Estimates for ideal, clean interfaces

Q: What does ML-predicted r2SCAN+rVV10 give for Ag(110) grown on Sb<sub>2</sub>Se<sub>3</sub>(100) (remark: this method failed a lab check: work of separation)?
A: The work of separation is 0.8 J/m².

Task: estimate the ML-predicted r2SCAN+rVV10 result for P63/mmc Ti(0001) on Pnma Cr3C(010).
Answer: work of separation 5.7 J/m²

Q: What does ML-predicted r2SCAN+rVV10 give for Ti<sub>2</sub>O(0001) grown on AlAs(110) (remark: this method failed a lab check: work of separation)?
A: The work of separation is 2.7 J/m².

Task: estimate the ML-predicted r2SCAN+rVV10 result for tetragonal HfO<sub>2</sub>(001) grown on MgCN<sub>2</sub>(01-12).
Answer: work of separation 0.9 J/m²

Task: estimate the ML-predicted r2SCAN+rVV10 result for Mg(0001) on MgAl2O4(001) (spinel structure) (remark: this method failed a lab check: a work of adhesion's change between two substrates).
Answer: work of separation 0.4 J/m²

Task: estimate the ML-predicted r2SCAN+rVV10 result for Ru(0001) grown on Ca(100).
Answer: work of separation 2.4 J/m²

Q: What does ML-predicted r2SCAN+rVV10 give for V<sub>3</sub>Ge(100) grown on HoTl(100)?
A: The work of separation is 3.2 J/m².

Q: What does ML-predicted r2SCAN+rVV10 give for P-3m1 Sc2C(01-11) on Im-3m K(111)?
A: The work of separation is 0.6 J/m².

Q: What does ML-predicted r2SCAN+rVV10 give for ScPt<sub>3</sub>(110) grown on ZrIr<sub>3</sub>(111)?
A: The work of separation is 4.3 J/m².

Q: What does ML-predicted r2SCAN+rVV10 give for CaO(100) grown on Ca<sub>4</sub>Sb<sub>2</sub>O(001)?
A: The work of separation is 0.8 J/m².

Task: estimate the ML-predicted r2SCAN+rVV10 result for Ti<sub>4</sub>O<sub>5</sub>(101) grown on Ru<sub>5</sub>Si<sub>3</sub>(100).
Answer: work of separation 4.6 J/m²

Q: What does ML-predicted r2SCAN+rVV10 give for P-3m1 SrMg2Bi2(0001) on Fm-3m CaO(100)?
A: The work of separation is 0.8 J/m².

Q: What does ML-predicted r2SCAN+rVV10 give for CaCl<sub>2</sub>(110) grown on Mg<sub>2</sub>Si(110)?
A: The work of separation is 0.5 J/m².

Q: What does ML-predicted r2SCAN+rVV10 give for TbHg(111) grown on ThN(100)?
A: The work of separation is 2 J/m².

Q: What does ML-predicted r2SCAN+rVV10 give for PdSi(011) grown on CuAu(101)?
A: The work of separation is 2.4 J/m².

Task: estimate the ML-predicted r2SCAN+rVV10 result for Pm-3m BaSnO3(110) on Pnma LaYO3(001).
Answer: work of separation 2.9 J/m²